Learned estimates of DFT results for real and hypothetical materials (not first-principles results).

ML-r2SCAN predicts that Ca<sub>2</sub>V<sub>2</sub>O<sub>7</sub> [P-1, no. 2] has a hole effective mass of 9 m_e. ML-r2SCAN+U gives CuGeAs<sub>12</sub>O<sub>32</sub> [P1, no. 1] a hole effective mass of 19 m_e. ML-r2SCAN+rVV10 gives Li<sub>3</sub>AlSb<sub>2</sub> [Cmce, no. 64] a hole effective mass of 0.4 m_e. ML-r2SCAN+rVV10 predicts that CsMgSbCl6 [P312] has a hole effective mass of 16 m_e. ML-r2SCAN gives Bi<sub>2</sub>Te<sub>2</sub>S [R-3m, no. 166] a hole effective mass of 0.29 m_e. ML-r2SCAN+rVV10 predicts that C<sub>15</sub>H<sub>16</sub>PtN<sub>3</sub>O<sub>3</sub>S [P-1, no. 2] has a hole effective mass of 10 m_e. ML-r2SCAN+U gives YMoO<sub>4</sub> [Pnc2, no. 30] a hole effective mass of 5 m_e. ML-r2SCAN+rVV10, averaged at 300 K gives NaSnO2 [P21/c] an average effective mass of holes of 2.1 m_e. ML-r2SCAN+rVV10 predicts that Ac<sub>6</sub>IrO<sub>12</sub> [R-3, no. 148] has a hole effective mass of 8 m_e. ML-r2SCAN+rVV10 gives LiBiSe<sub>2</sub> [R-3m, no. 166] a hole effective mass of 0.6 m_e. ML-r2SCAN+rVV10 predicts that Ca<sub>3</sub>Sn<sub>3</sub>Sb<sub>2</sub>As<sub>4</sub> [Cm, no. 8] has a hole effective mass of 0.32 m_e. ML-r2SCAN+rVV10 gives NaLiPbI2Br2 [P21] a hole effective mass of 1.4 m_e.